Neural-network predictions for real and hypothetical materials (not first-principles results):

La9Zr10Mn3Ru12 [Pm] by ML-r²SCAN → reflectivity (450 nm) 53 %
orthorhombic Ga₄Sc₂La [Immm] by ML-r²SCAN → reflectivity (450 nm) 43 %
orthorhombic RuPtSr₂ [Amm2] by ML-r²SCAN → reflectivity (450 nm) 43 %
tetragonal PdAg₂In₂Mg₃Ba [P4mm] by ML-r²SCAN → reflectivity (450 nm) 60 %
monoclinic Zn₂IrHf₃ [P2/m] by ML-r²SCAN → reflectivity (450 nm) 49 %
tetragonal GaIr₂SrGe [P4/nmm] by ML-r²SCAN → reflectivity (450 nm) 52 %
cubic Ru₂NbHf [Fm3̄m] by ML-r²SCAN → reflectivity (450 nm) 56 %
tetragonal Zn₂Rh₄SeSi [P4/mmm] by ML-r²SCAN → reflectivity (450 nm) 50 %
trigonal PtPdGe [P3m1] by ML-r²SCAN → reflectivity (450 nm) 50 %
orthorhombic Sb₂Ni₃Al₅ [Cmc2₁] by ML-r²SCAN → reflectivity (450 nm) 52 %
Mg2Al2GaCoSiNi13 [P4/mmm] by ML-r²SCAN → reflectivity (450 nm) 56 %
rhombohedral Mg₂ZnSiBiTe [R3̄m] by ML-r²SCAN → reflectivity (450 nm) 44 %
HfSc13Ta3In6Ag3Au2 [I4mm] by ML-r²SCAN → reflectivity (450 nm) 48 %
Mg2In2Ga3 [P21212] by ML-r²SCAN → reflectivity (450 nm) 84 %
orthorhombic Zn₆CuTi₂ [Cmmm] by ML-r²SCAN → reflectivity (450 nm) 45 %
rhombohedral Ca₂TiSi₄Sn₂Au₄ [R3m] by ML-r²SCAN → reflectivity (450 nm) 51 %
tetragonal Sn₉MgCa₂ [P4/mmm] by ML-r²SCAN → reflectivity (450 nm) 81 %
triclinic Tb₄B₃C₄ [P1̄] by ML-r²SCAN → reflectivity (450 nm) 30 %
tetragonal YZnMgCo [P4mm] by ML-r²SCAN → reflectivity (450 nm) 53 %
rhombohedral AlZnMg₆Ba₂ [R3̄m] by ML-r²SCAN → reflectivity (450 nm) 67 %
hexagonal ZnPtTi [P6₃/mmc] by ML-r²SCAN → reflectivity (450 nm) 53 %
tetragonal RhBr₂Zn [P4/mmm] by ML-r²SCAN → reflectivity (450 nm) 26 %
orthorhombic In₃TiZr₄ [Pmm2] by ML-r²SCAN → reflectivity (450 nm) 48 %
Ca12RhCu6 [R-3] by ML-r²SCAN → reflectivity (450 nm) 57 %